Estimates, from a fitted model

For each compound: ML-estimated Debye temperature [K]; ML-estimated linear thermal expansion coefficient [10⁻⁶/K]; ML-estimated fusion temperature [K]; ML-estimated heat of formation [eV/atom]; ML-estimated elastic modulus [GPa]
BaRu$_{2}$ 157 11 1300 0.17 64
KCrF4 403 18 1300 -3.09 75
BiCoCuMn 203 16 1000 0.02 80
Ga$_{4}$HoMo$_{2}$ 372 11 1700 -0.40 190
Ca$_{0.85}$P$_{2}$Pd$_{2}$Au$_{0.15}$ 278 16 1400 -0.81 120
NiClS 281 16 1000 -0.71 64
Fe$_{2.92}$Sn$_{1.02}$S$_{1.9}$Se$_{0.1}$ 322 15 1200 -0.39 120
AuNi$_{2}$ 290 14 1400 0.02 160
LaNi$_{3}$P 310 12 1500 -0.78 140
ErSbAu 218 13 1600 -0.84 100
La$_{3}$Ni$_{1.92}$Pt$_{0.08}$B$_{2}$N$_{2.9}$ 322 11 1800 -1.14 160
Cu$_{0.46}$Zn$_{2.54}$InS$_{4}$ 304 8 1500 -0.87 74
Ga$_{7}$Mg$_{3}$Ni$_{2}$ 341 17 910 -0.30 110
Ca0.13Sr0.87Pd3P 229 14 1500 -0.84 110
BaAu2Cd2 151 18 1100 -0.48 48
F$\bar{4}$3m GdHoIn 193 12 1600 -0.53 72